Surrogate-model predictions

With ML-estimated r²SCAN+rVV10, we obtain for TiAl(101) on La-ended La2SiO5(010) (X1 oxyorthosilicate structure) (remark: this method failed a lab check: a work of adhesion's change between two substrates) an ideal work of separation (W$_{sep}$) of 1.46 J/m^2.

With ML-estimated r²SCAN+rVV10, we obtain for trigonal Ge$_{2}$Sb$_{2}$Te$_{5}$(0001) on a hexagonal SrIn$_{2}$P$_{2}$(0001) substrate a separation work of 1.06 J/m^2.

With ML-estimated r²SCAN+rVV10, we obtain for cubic InP(110) on a cubic CuCl(110) substrate a separation work of 0.6 J/m^2.

With ML-estimated r²SCAN+rVV10, we obtain for cubic NdB$_{6}$(111) on a body-centered tetragonal In(101) substrate a separation work of 1.05 J/m^2.

With ML-estimated r²SCAN+rVV10, we obtain for hexagonal LaSeF(10$\bar{1}$4) on a cubic SrF$_{2}$(110) substrate a separation work of 0.86 J/m^2.

Calculations on trigonal Co$_{2}$AlSi$_{2}$(0001) on a rhombohedral As(0001) substrate with ML-estimated r²SCAN+rVV10 yield a separation work of 0.78 J/m^2.

With ML-estimated r²SCAN+rVV10, we obtain for cubic In$_{2}$O$_{3}$(100) on a rhombohedral ScAlCO(01$\bar{1}$2) substrate a separation work of 1.75 J/m^2.

With ML-estimated r²SCAN+rVV10, we obtain for cubic CuI(110) on a monoclinic InTaO$_{4}$(110) substrate a separation work of 0.47 J/m^2.

Calculations on monoclinic Ni$_{3}$Sn$_{4}$(100) on a cubic Si(110) substrate with ML-estimated r²SCAN+rVV10 (remark: this method failed a lab check: work of separation) yield a separation work of 2.99 J/m^2.

Calculations on fcc Cu(110) on a monoclinic Sr$_{2}$Ru$_{3}$O$_{10}$(100) substrate with ML-estimated r²SCAN+rVV10 yield a separation work of 1.78 J/m^2.

With ML-estimated r²SCAN+rVV10, we obtain for P63/mmc Ti3SiC2(0001) on P-6m2 InSe(0001) (remark: this method failed a lab check: work of separation) a separation work of 2.43 J/m^2.

With ML-estimated r²SCAN+rVV10, we obtain for cubic La(100) on a hexagonal ScB$_{2}$(10$\bar{1}$1) substrate a separation work of 2.43 J/m^2.

Calculations on TiSi$_{2}$(001) (Fddd) on a rhombohedral RbHoSe$_{2}$(10$\bar{1}$4) substrate with ML-estimated r²SCAN+rVV10 (remark: this method failed a lab check: work of separation) yield a separation work of 0.85 J/m^2.

With ML-estimated r²SCAN+rVV10, we obtain for orthorhombic RuB$_{2}$(001) on a Heusler Co$_{2}$MnSn(100) substrate a separation work of 4.71 J/m^2.

Calculations on orthorhombic Hf$_{3}$AlN(001) on a tetragonal CuGaS$_{2}$(101) substrate with ML-estimated r²SCAN+rVV10 (remark: this method failed a lab check: work of separation) yield a separation work of 2.35 J/m^2.

With ML-estimated r²SCAN+rVV10, we obtain for Pt(001) bonded to Ta$_{2}$O$_{5}$(100) (remark: this method failed a lab check: a work of adhesion's change between two substrates) an ideal work of separation (W$_{sep}$) of 1.18 J/m^2.

With ML-estimated r²SCAN+rVV10, we obtain for tetragonal TiSb$_{2}$(101) on an orthorhombic Ru$_{5}$Si$_{3}$(010) substrate a separation work of 2.85 J/m^2.

With ML-estimated r²SCAN+rVV10, we obtain for orthorhombic Sb$_{2}$Se$_{3}$(100) on an orthorhombic Sr$_{2}$Ta$_{2}$O$_{7}$(010) substrate a separation work of 0.29 J/m^2.

Calculations on Sc(0001) on MgO(001) (rock salt structure) with ML-estimated r²SCAN+rVV10 (remark: this method failed a lab check: a work of adhesion's change between two substrates) yield an ideal work of separation (W$_{sep}$) of 1.13 J/m^2.

With ML-estimated r²SCAN+rVV10, we obtain for orthorhombic CaBr$_{2}$(100) on a cubic SrO(100) substrate a separation work of 0.23 J/m^2.

With ML-estimated r²SCAN+rVV10, we obtain for antiperovskite Ti$_{3}$InN(100) on a cubic NiAl(110) substrate a separation work of 3.14 J/m^2.

Calculations on pyrochlore Bi$_{2}$Ir$_{2}$O$_{7}$(111) on a cubic Ti$_{2}$C(111) substrate with ML-estimated r²SCAN+rVV10 yield a separation work of 5.71 J/m^2.

With ML-estimated r²SCAN+rVV10, we obtain for fcc Rh(100) on a tetragonal CuGaS$_{2}$(110) substrate (remark: this method failed a lab check: work of separation) a separation work of 2.46 J/m^2.

With ML-estimated r²SCAN+rVV10, we obtain for P6/mmm FeSn(0001) on P63/mmc Mg(0001) a separation work of 2.23 J/m^2.

With ML-estimated r²SCAN+rVV10, we obtain for tetragonal Sn(110) on a monoclinic ZrTe$_{3}$(10$\bar{1}$) substrate a separation work of 0.67 J/m^2.

Calculations on cubic LaMg(110) on an anti-ThCr2Si2-type Gd$_{2}$BiO$_{2}$(101) substrate with ML-estimated r²SCAN+rVV10 yield a separation work of 1.83 J/m^2.

With ML-estimated r²SCAN+rVV10, we obtain for cubic BaNbO$_{3}$(100) on a fcc Al(100) substrate a separation work of 1.64 J/m^2.

With ML-estimated r²SCAN+rVV10, we obtain for P42/mnm MnF2(100) on P3121 GaPO4(0001) a separation work of 0.93 J/m^2.

Calculations on rhombohedral HgIn(11$\bar{2}$0) on a fcc Pd(100) substrate with ML-estimated r²SCAN+rVV10 yield a separation work of 3.06 J/m^2.

Calculations on bcc Li(110) on a cubic Nb$_{3}$Pt(111) substrate with ML-estimated r²SCAN+rVV10 yield a separation work of 2.43 J/m^2.

With ML-estimated r²SCAN+rVV10, we obtain for R-3c LaAlO3(01-12) on P4/nmm BiOF(001) a separation work of 0.81 J/m^2.

Calculations on hexagonal WC(10$\bar{1}$1) on a fcc Au(100) substrate with ML-estimated r²SCAN+rVV10 yield a separation work of 3.42 J/m^2.